Estimated by a model fitted to DFT

According to ML-r2SCAN+rVV10, cubic LaMg(110) deposited on orthorhombic ZrGe<sub>2</sub>(010) has a work of separation per unit area of 2.76 J/m2.
At the ML-r2SCAN+rVV10 level, cubic LaPd<sub>3</sub>(111) deposited on hexagonal AlB<sub>2</sub>(10-12) shows a work of separation per unit area of 2.85 J/m2.